## Ga<sub>3</sub>Ni<sub>6</sub>O<sub>19</sub>Rb<sub>2</sub>Sb<sub>3</sub> [R3]
ML-r2SCAN results
phonon free energy at 200 K: 56.2 meV/atom

## Ti3V3Rh2 [Pmm2]
ML-r2SCAN results
transport spin polarization P<sub>t</sub>: -5 %

## CuGa<sub>2</sub>Hf [P4/mmm]
ML-r2SCAN results
hyperbolic spectral bandwidth Δ(ħω): 0.000 eV

## Ag<sub>2</sub>Cu<sub>2</sub>Sr<sub>3</sub>Zn<sub>4</sub> [P-3m1]
ML-r2SCAN results
total DOS at the Fermi energy: 0.438 per eV per atom